Estimates, from a fitted model

# ML-estimated band gap energy [eV]; ML-estimated bulk modulus [GPa]; ML-estimated thermal conductivity [W m⁻¹ K⁻¹]; ML-estimated Debye temperature [K]; ML-estimated highest phonon frequency [cm^-1]
Nd3Mg0.5SiS0.42O6.58: 4.56 120 1.62 421 920
K0.2Na0.8Al11O17: 7.23 160 6.6 733 963
KBa3Ca4V7Cu3S28: 1.18 39 0.92 263 517
Ca2NCl: 3.05 66 4.79 437 435
GaHgBiS4: 1.95 35 0.66 193 381
CaCoSeO: 1.76 61 2.99 281 583
Rb2SrSnSe4: 2.47 19 0.79 161 237
monoclinic VS2Se2 [#15]: 1.06 21 2.24 189 472